At the ML-HSE06 + SOC level, InP/Al0.4375Ga0.5625As0.4375Sb0.5625 on GaAs(001) (remark: this method failed a lab check) shows a conduction band offset of Al₀.₄₃₇₅Ga₀.₅₆₂₅As₀.₄₃₇₅Sb₀.₅₆₂₅ with respect to InP of 0.46 eV. At the ML-HSE06 + SOC level, Hg₀.₆₈₇₅Cd₀.₀₆₂₅Mg₀.₂₅S₀.₈₇₅Se₀.₁₂₅/Al₀.₃₁₂₅Ga₀.₆₈₇₅As₀.₈₁₂₅Sb₀.₁₈₇₅ on a (001) Zn₀.₆₈₇₅Mg₀.₃₁₂₅S substrate (remark: this method failed a lab check) shows a conduction band offset of Al₀.₃₁₂₅Ga₀.₆₈₇₅As₀.₈₁₂₅Sb₀.₁₈₇₅ with respect to Hg₀.₆₈₇₅Cd₀.₀₆₂₅Mg₀.₂₅S₀.₈₇₅Se₀.₁₂₅ of 1.16 eV. According to ML-HSE06 + SOC, In₀.₄₃₇₅Ga₀.₅₆₂₅As/In₀.₄₃₇₅Al₀.₅₆₂₅As₀.₈₇₅Sb₀.₁₂₅ on a (001) InP substrate (remark: this method failed a lab check) has a conduction band offset of In₀.₄₃₇₅Al₀.₅₆₂₅As₀.₈₇₅Sb₀.₁₂₅ with respect to In₀.₄₃₇₅Ga₀.₅₆₂₅As of 0.56 eV. At the ML-HSE06 + SOC level, Si0.5625Ge0.4375/Ge on Si(110) (remark: this method failed a lab check) shows a conduction band offset of Ge with respect to Si₀.₅₆₂₅Ge₀.₄₃₇₅ of 0.04 eV. According to ML-HSE06 + SOC, In0.1875Al0.0625Ga0.75As/InAs0.75P0.25 on GaAs(001) (remark: this method failed a lab check) has a conduction band offset of InAs₀.₇₅P₀.₂₅ with respect to In₀.₁₈₇₅Al₀.₀₆₂₅Ga₀.₇₅As of -0.35 eV. According to ML-HSE06 + SOC, Al₀.₃₇₅Ga₀.₆₂₅As/In₀.₃₁₂₅Ga₀.₆₈₇₅P on a (110) Ge substrate (remark: this method failed a lab check) has a conduction band offset of In₀.₃₁₂₅Ga₀.₆₈₇₅P with respect to Al₀.₃₇₅Ga₀.₆₂₅As of -0.10 eV. At the ML-HSE06 + SOC level, Zn₀.₄₃₇₅Mg₀.₅₆₂₅S₀.₈₇₅Se₀.₁₂₅/Si₀.₇₈₁₂₅Ge₀.₀₉₃₇₅Sn₀.₁₂₅ on a (110) Ge substrate (remark: this method failed a lab check) shows a conduction band offset of Si₀.₇₈₁₂₅Ge₀.₀₉₃₇₅Sn₀.₁₂₅ with respect to Zn₀.₄₃₇₅Mg₀.₅₆₂₅S₀.₈₇₅Se₀.₁₂₅ of -0.44 eV. According to ML-HSE06 + SOC, Mg₀.₂₅Zn₀.₇₅O/In₀.₁₈₇₅Ga₀.₈₁₂₅N on a (0001) GaN substrate (remark: this method failed a lab check) has a conduction band offset of In₀.₁₈₇₅Ga₀.₈₁₂₅N with respect to Mg₀.₂₅Zn₀.₇₅O of -0.52 eV. At the ML-HSE06 + SOC level, indium arsenide/In₀.₃₇₅Al₀.₆₂₅As₀.₇₅P₀.₂₅ on a (001) InP substrate (remark: this method failed a lab check) shows a conduction band offset of In₀.₃₇₅Al₀.₆₂₅As₀.₇₅P₀.₂₅ with respect to InAs of 0.97 eV. At the ML-HSE06 + SOC level, In₀.₉₃₇₅Al₀.₀₆₂₅P/Al₀.₅₆₂₅Ga₀.₄₃₇₅Sb on a (110) AlSb substrate (remark: this method failed a lab check) shows a conduction band offset of Al₀.₅₆₂₅Ga₀.₄₃₇₅Sb with respect to In₀.₉₃₇₅Al₀.₀₆₂₅P of 1.08 eV. At the ML-HSE06 + SOC level, ZnSe0.625Te0.375/GaAs0.8125P0.1875 on In0.375Al0.625As(001) (remark: this method failed a lab check) shows a conduction band offset of GaAs₀.₈₁₂₅P₀.₁₈₇₅ with respect to ZnSe₀.₆₂₅Te₀.₃₇₅ of -0.35 eV. At the ML-HSE06 + SOC level, In₀.₁₂₅Al₀.₆₈₇₅Ga₀.₁₈₇₅As/indium arsenide on a (110) GaAs substrate (remark: this method failed a lab check) shows a conduction band offset of InAs with respect to In₀.₁₂₅Al₀.₆₈₇₅Ga₀.₁₈₇₅As of -0.80 eV. According to ML-HSE06 + SOC, In₀.₀₆₂₅Al₀.₂₅Ga₀.₆₈₇₅As/GaAs₀.₉₃₇₅P₀.₀₆₂₅ on a (110) GaAs substrate (remark: this method failed a lab check) has a conduction band offset of GaAs₀.₉₃₇₅P₀.₀₆₂₅ with respect to In₀.₀₆₂₅Al₀.₂₅Ga₀.₆₈₇₅As of -0.14 eV. At the ML-HSE06 + SOC level, In₀.₀₆₂₅Al₀.₇₅Ga₀.₁₈₇₅Sb/InAs₀.₂₅P₀.₇₅ on a (001) InP substrate (remark: this method failed a lab check) shows a conduction band offset of InAs₀.₂₅P₀.₇₅ with respect to In₀.₀₆₂₅Al₀.₇₅Ga₀.₁₈₇₅Sb of -0.68 eV. At the ML-HSE06 + SOC level, In₀.₂₅Al₀.₀₆₂₅Ga₀.₆₈₇₅Sb/gallium antimonide on a (001) InP substrate (remark: this method failed a lab check) shows a conduction band offset of GaSb with respect to In₀.₂₅Al₀.₀₆₂₅Ga₀.₆₈₇₅Sb of 0.14 eV. At the ML-HSE06 + SOC level, Zn0.6875Cd0.3125Se/Si0.6875Ge0.1875Sn0.125 on GaAs(001) (remark: this method failed a lab check) shows a conduction band offset of Si₀.₆₈₇₅Ge₀.₁₈₇₅Sn₀.₁₂₅ with respect to Zn₀.₆₈₇₅Cd₀.₃₁₂₅Se of 0.04 eV. According to ML-HSE06 + SOC, silicon/Si₀.₈₁₂₅Ge₀.₀₆₂₅Sn₀.₁₂₅ on a (001) Si₀.₂₅Ge₀.₇₅ substrate (remark: this method failed a lab check) has a conduction band offset of Si₀.₈₁₂₅Ge₀.₀₆₂₅Sn₀.₁₂₅ with respect to Si of 0.34 eV. According to ML-HSE06 + SOC, In₀.₈₇₅Al₀.₁₂₅P/CdTe₀.₆₂₅Se₀.₃₇₅ on a (001) Zn₀.₆₈₇₅Cd₀.₃₁₂₅S substrate (remark: this method failed a lab check) has a conduction band offset of CdTe₀.₆₂₅Se₀.₃₇₅ with respect to In₀.₈₇₅Al₀.₁₂₅P of -0.48 eV. At the ML-HSE06 + SOC level, Si₀.₅Ge₀.₅/Si₀.₄₃₇₅Ge₀.₅₆₂₅ on a (001) Si substrate (remark: this method failed a lab check) shows a conduction band offset of Si₀.₄₃₇₅Ge₀.₅₆₂₅ with respect to Si₀.₅Ge₀.₅ of 0.02 eV. At the ML-HSE06 + SOC level, Zn₀.₅Cd₀.₅S/In₀.₄₃₇₅Al₀.₄₃₇₅Ga₀.₁₂₅As on a (001) InP substrate (remark: this method failed a lab check) shows a conduction band offset of In₀.₄₃₇₅Al₀.₄₃₇₅Ga₀.₁₂₅As with respect to Zn₀.₅Cd₀.₅S of 0.14 eV. According to ML-HSE06 + SOC, indium arsenide/In₀.₂₅Al₀.₆₈₇₅Ga₀.₀₆₂₅P₀.₃₁₂₅Sb₀.₆₈₇₅ on a (110) AlSb substrate (remark: this method failed a lab check) has a conduction band offset of In₀.₂₅Al₀.₆₈₇₅Ga₀.₀₆₂₅P₀.₃₁₂₅Sb₀.₆₈₇₅ with respect to InAs of 1.25 eV. According to ML-HSE06 + SOC, In₀.₁₂₅Al₀.₃₁₂₅Ga₀.₅₆₂₅As/Si₀.₉₀₆₂₅Sn₀.₀₉₃₇₅ on a (001) Si₀.₇₈₁₂₅Ge₀.₂₁₈₇₅ substrate (remark: this method failed a lab check) has a conduction band offset of Si₀.₉₀₆₂₅Sn₀.₀₉₃₇₅ with respect to In₀.₁₂₅Al₀.₃₁₂₅Ga₀.₅₆₂₅As of -0.40 eV. According to ML-HSE06 + SOC, indium phosphide/AlAs₀.₄₃₇₅Sb₀.₅₆₂₅ on a (001) GaAs substrate (remark: this method failed a lab check) has a conduction band offset of AlAs₀.₄₃₇₅Sb₀.₅₆₂₅ with respect to InP of 0.23 eV. At the ML-HSE06 + SOC level, Zn₀.₃₁₂₅Mg₀.₆₈₇₅S₀.₀₆₂₅Te₀.₉₃₇₅/Hg₀.₁₂₅Cd₀.₈₇₅Te on a (110) CdTe substrate (remark: this method failed a lab check) shows a conduction band offset of Hg₀.₁₂₅Cd₀.₈₇₅Te with respect to Zn₀.₃₁₂₅Mg₀.₆₈₇₅S₀.₀₆₂₅Te₀.₉₃₇₅ of -0.68 eV. According to ML-HSE06 + SOC, zinc telluride/cadmium sulfide on a (110) InAs substrate (remark: this method failed a lab check) has a conduction band offset of CdS with respect to ZnTe of -1.39 eV. According to ML-HSE06 + SOC, silicon/Si₀.₁₂₅Ge₀.₈₄₃₇₅Sn₀.₀₃₁₂₅ on a (001) Si₀.₅Ge₀.₅ substrate (remark: this method failed a lab check) has a conduction band offset of Si₀.₁₂₅Ge₀.₈₄₃₇₅Sn₀.₀₃₁₂₅ with respect to Si of 0.62 eV. According to ML-HSE06 + SOC, In₀.₃₁₂₅Al₀.₁₂₅Ga₀.₅₆₂₅P₀.₄₃₇₅Sb₀.₅₆₂₅/germanium on a (001) Al₀.₂₅Ga₀.₇₅As substrate (remark: this method failed a lab check) has a conduction band offset of Ge with respect to In₀.₃₁₂₅Al₀.₁₂₅Ga₀.₅₆₂₅P₀.₄₃₇₅Sb₀.₅₆₂₅ of -0.15 eV. According to ML-HSE06 + SOC, tin/Si₀.₁₂₅Ge₀.₈₇₅ on a (001) Si₀.₂₅Ge₀.₇₅ substrate (remark: this method failed a lab check) has a conduction band offset of Si₀.₁₂₅Ge₀.₈₇₅ with respect to Sn of 0.05 eV. At the ML-HSE06 + SOC level, zinc oxide/Mg₀.₁₈₇₅Cd₀.₁₂₅Zn₀.₆₈₇₅O on a (101̄0) GaN substrate (remark: this method failed a lab check) shows a conduction band offset of Mg₀.₁₈₇₅Cd₀.₁₂₅Zn₀.₆₈₇₅O with respect to ZnO of -0.07 eV. At the ML-HSE06 + SOC level, In₀.₇₅Ga₀.₂₅P/GaAs₀.₄₃₇₅Sb₀.₅₆₂₅ on a (001) InP substrate (remark: this method failed a lab check) shows a conduction band offset of GaAs₀.₄₃₇₅Sb₀.₅₆₂₅ with respect to In₀.₇₅Ga₀.₂₅P of 0.14 eV. According to ML-HSE06 + SOC, GaAs₀.₇₅Sb₀.₂₅/gallium arsenide on a (001) GaAs substrate (remark: this method failed a lab check) has a conduction band offset of GaAs with respect to GaAs₀.₇₅Sb₀.₂₅ of -0.03 eV. According to ML-HSE06 + SOC, In₀.₀₆₂₅Ga₀.₉₃₇₅As₀.₇₅Sb₀.₂₅/In₀.₂₅Al₀.₆₂₅Ga₀.₁₂₅As on a (110) InP substrate (remark: this method failed a lab check) has a conduction band offset of In₀.₂₅Al₀.₆₂₅Ga₀.₁₂₅As with respect to In₀.₀₆₂₅Ga₀.₉₃₇₅As₀.₇₅Sb₀.₂₅ of 0.43 eV.